Estimates for ideal, clean interfaces

| Compound | Method | Remark | Result |
|---|---|---|---|
| trigonal PtSe2(0001) on rhombohedral ZnPdF6(0001) | ML-estimated r2SCAN+rVV10 | this method failed a lab check: work of separation | ideal work of separation (W_sep) 0.5 J m-2 |
| cubic SrMnO3(100) on orthorhombic Bi2SiO5(100) | ML-estimated r2SCAN+rVV10 | - | ideal work of separation (W_sep) 2.1 J m-2 |
| tetragonal CuAl2(211) on fcc Pb(110) | ML-estimated r2SCAN+rVV10 | - | ideal work of separation (W_sep) 1.3 J m-2 |
| cubic RhSi(110) on orthorhombic Ru5Si3(110) | ML-estimated r2SCAN+rVV10 | - | ideal work of separation (W_sep) 3.7 J m-2 |
| film of Ca(001) on V2C(111) | ML-estimated r2SCAN+rVV10 | this method has passed no lab check, and failed one on pairs that react | separation work 2.1 J m-2 |
| Pbcn W2C(111) on P4/mmm NbRu(101) | ML-estimated r2SCAN+rVV10 | - | ideal work of separation (W_sep) 4.8 J m-2 |
| cubic La(100) on D88 Ti5Si3(0001) | ML-estimated r2SCAN+rVV10 | - | ideal work of separation (W_sep) 2.7 J m-2 |
| Imma BaAg2(011) on P3121 GeO2(10-10) | ML-estimated r2SCAN+rVV10 | this method failed a lab check: work of separation | ideal work of separation (W_sep) 2.5 J m-2 |